Output of a DFT surrogate for possibly hypothetical materials (not calculations).

[ML-r²SCAN+rVV10] amorphous Si62Sr38 oxynitride with 35% N (remark: a learned potential made the glass): ρ = 3.51 g/cc
[ML-r²SCAN+rVV10] amorphous Si71B21P8 oxide (remark: a learned potential made the glass): ρ = 2.16 g/cc